compound, symmetry, functional, shear elastic modulus [GPa]
triclinic C14H13N3O8, P-1, ML-DFT-r2SCAN, 6
AuZn3Ga, Amm2, ML-DFT-r2SCAN, 28